Surrogate-model predictions

3C-SiC in F-43m, Ga on Si's site next to In on C's site by estimated HSE06 => pair binding energy ((Ga_Si-In_C)⁻¹ from Ga_Si⁻¹ + In_C⁰, energy released on pairing) 0.3 eV
monoclinic HfO2 in P21/c, nitrogen substitutional on oxygen adjacent to interstitial beryllium by estimated HSE06 => pair binding energy (neutral pair from neutral constituents, energy released on pairing) 3.01 eV
2H-WS2 in P63/mmc, aluminum substitutional on tungsten adjacent to a tin substitutional on tungsten by ML-HSE06 => pair binding energy (neutral pair from neutral constituents, energy released on pairing) 0.12 eV
zinc-blende AlAs in F-43m, S_i diffusion, 1+ charge state by ML-HSE06 => migration barrier 1.38 eV
InGaZnO4 in P2/m, Mg on Zn's site next to Sc on In's site, an ordered alloy by surrogate HSE06 => pair binding energy (neutral pair from neutral constituents, energy released on pairing) 0.02 eV
monoclinic Ga2O3, tantalum substitutional on gallium adjacent to the gallium self-interstitial by estimated HSE06 (remark: shallow levels aren't counted) => charge-state transition level (+3/+1) under the CBM 0.66 eV
alpha-Al2O3, molybdenum substitutional on aluminum adjacent to a titanium substitutional on aluminum by ML-estimated HSE06 (remark: shallow levels aren't counted) => acceptor ionization energy (0/-1) 5.95 eV
diamond cubic Si, boron on a lattice site adjacent to oxygen on a lattice site by estimated HSE06 => pair binding energy (Fermi energy at the conduction band edge, energy released on pairing) 0.32 eV
cubic Y2O3 in Ia-3, germanium substitutional on yttrium adjacent to interstitial sodium by ML-predicted HSE06 (remark: shallow levels aren't counted) => charge-state transition level (-1/-2) referenced to the VBM 4.81 eV
rhombohedral LaAlO3 in R-3c, Sb_i diffusion, 1- charge state by ML-HSE06 => migration barrier 0.84 eV
diamond-cubic Ge in Fd-3m, Ga_i diffusion, neutral charge state by ML-estimated r²SCAN => migration barrier 0.81 eV
m-ZrO2, interstitial carbon adjacent to interstitial nitrogen by ML-HSE06 => pair binding energy ((C_i-N_i)⁻¹ from C_i⁰ + N_i⁻¹, energy released on pairing) 1.84 eV
wurtzite AlN in P63mc, arsenic substitutional on nitrogen adjacent to the nitrogen self-interstitial by estimated HSE06 => pair binding energy ((As_N-N_i)⁺³ from As_N⁺² + N_i⁺¹, energy released on pairing) 1.48 eV
wurtzite GaN in P63mc, O on N's site next to interstitial Cl by ML-HSE06 (remark: shallow levels aren't counted) => charge-state transition level (+2/+1) referenced to the VBM 1.6 eV
zircon-type HfSiO4 in I41/amd, Mn_i diffusion, 2+ charge state by surrogate r²SCAN => migration barrier 0.41 eV
hexagonal La2O3, niobium substitutional on lanthanum adjacent to a tellurium substitutional on oxygen by surrogate HSE06 => pair binding energy ((Nb_La-Te_O)⁺⁶ from Nb_La⁺² + Te_O⁺⁴, energy released on pairing) 0.14 eV